Machine-learning estimates, not calculations

zinc-blende SiGe (space group F-43m), bismuth replacing a germanium atom next to tin replacing a silicon atom, an ordered alloy by ML-predicted HSE06 => binding energy for E_F pinned at the valence band's top -0.03 eV
rhombohedral LaAlO3, nearest-neighbour pair of a single O vacancy and Cr at an interstitial site by ML-HSE06 => fixed-charge binding energy for v_O(+2) + Cr_i(+1) → v_O–Cr_i(+3) 0.32 eV
ZB GaAs, 1NN complex of Fe at an interstitial site with interstitial H by ML-HSE06 (remark: shallow levels aren't counted) => energy of the +1/0 transition above the valence band top 0.45 eV
monoclinic ZrO2, complex of Ag at a Zr site and Ta in place of one Zr atom by surrogate HSE06 (remark: shallow levels aren't counted) => ε(-1/-2) − E_V 1.73 eV
Y2O3 (space group Ia-3), B migration by the interstitial mechanism, bixbyite, charge +3 by ML-estimated r2SCAN => migration enthalpy 2.05 eV
A-type La2O3, F_O-Mn_La pair by estimated HSE06 => energy gain upon F_O(+1) + Mn_La(-1) → F_O–Mn_La(0) 0.35 eV
4H-SiC (space group P63mc), one B atom in place of a host C atom immediately neighbouring Pt substituting for C by estimated HSE06 (remark: shallow levels aren't counted) => +1/0 ionization level above the VBM 1.21 eV
polar orthorhombic HfO2, complex of aluminum replacing a hafnium atom and copper in place of one hafnium atom by ML-HSE06 => binding energy (positive if they attract) (Al_Hf(-1) + Cu_Hf(0) → Al_Hf–Cu_Hf(-1)) 1.08 eV
InGaZnO4 (space group P2/m), nearest-neighbour pair of Ta occupying one Zn site and Ti occupying one Zn site, an ordered alloy by surrogate HSE06 (remark: shallow levels aren't counted) => +5/+4 level relative to the VBM 2.02 eV
rutile TiO2, complex of As replacing a Ti atom and substitutional Ga on the Ti sublattice by estimated HSE06 (remark: shallow levels aren't counted) => (0/-2) level measured from the valence band maximum 2.82 eV
fluorite CaF2, C_i defect and a single Be atom replacing Ca on neighbouring sites by estimated HSE06 => binding energy (positive if they attract) (Fermi level at the conduction band's bottom) 0.96 eV
α-quartz SiO2, complex of strontium substituting for silicon and an oxygen atom at an interstitial site by ML-estimated HSE06 => neutral complex dissociation energy 2.63 eV